{"compound": "BaF5Y", "space_group": "Pmn21, #31", "method": "ML-r2SCAN", "mean electron effective mass [m_e]": 0.93}
{"compound": "gallium germanide Ga2Ge7", "space_group": "P63/mmc, #194", "method": "ML-r2SCAN", "bulk modulus [GPa]": 66}
{"compound": "amorphous niobium tantalum oxide (Ta/(Nb+Ta) = 0.46)", "method": "ML-r2SCAN", "remark": "a learned potential made the glass", "static dielectric constant": 21.7}
{"compound": "BaxPb1−xHfO3 (x = 0.5)/SrSnO3 heterojunction on SrTiO3(001)", "method": "an ML model of a dielectric-dependent hybrid + SOC", "remark": "this method failed a lab check", "electron barrier from the first layer into the second [eV]": -0.48}
{"compound": "(100)-oriented BaO7P2Sr surface", "space_group": "Pnma, #62", "method": "ML-r2SCAN", "ionization energy [eV]": 5.40}
{"compound": "strontium tungstate", "space_group": "I41/a, #88", "method": "ML-r2SCAN", "mean electron effective mass [m_e]": 2.9}
{"compound": "PS25Ta9", "space_group": "P213, #198", "method": "ML-HSE06", "estimated band gap [eV]": 1.58}
{"compound": "francium potassium gadolinium chloride Fr2KGdCl6", "space_group": "P21, #4", "method": "ML-r2SCAN+rVV10", "hole mass [m_e]": 7.2}
{"compound": "scandium indium sulfide ScInS3", "space_group": "Cmc21, #36", "system": "substitutional W impurity at the Sc site", "method": "ML-HSE06", "remark": "further charges may be stable", "transition level above valence band (0/-1) [eV]": 2.21}
{"compound": "Zr3Sr on amorphous SiO2", "method": "ML-r2SCAN", "remark": "a learned potential made the glass", "unrelaxed work of separation [J/m²]": 2.55}
{"compound": "rubidium strontium iodide Rb2Sr3I8", "space_group": "C2/m, #12", "method": "ML-HSE06", "electronic permittivity": 2.83}
{"compound": "PbZrO3/Ba0.5Pb0.5SnO3 on La0.5Bi0.5Al0.25In0.75O3(001)", "method": "an ML model of a dielectric-dependent hybrid + SOC", "remark": "this method failed a lab check", "hole barrier from the first layer into the second [eV]": 0.89}
{"compound": "ytterbium tungsten oxide Yb2WO6", "space_group": "P2/c, #13", "method": "ML-HSE06", "static dielectric constant": 19.3}
{"compound": "(010)-oriented Al3Hf4Os4PdU2 surface", "space_group": "Cmmm, #65", "method": "ML-RPBE", "adsorption energy of S by RPBE [eV]": -2.39}
{"compound": "titanium vanadium silicide TiV2Si6", "space_group": "C222, #21", "system": "V and Ti on each other's sites, charge: 0", "method": "ML-r2SCAN", "energy to exchange two nearby atoms [eV]": 0.11}
{"compound": "(10-10)-oriented GeNTi2 surface", "space_group": "P63/mmc, #194", "method": "ML-PBEsol", "work function [eV]": 3.61}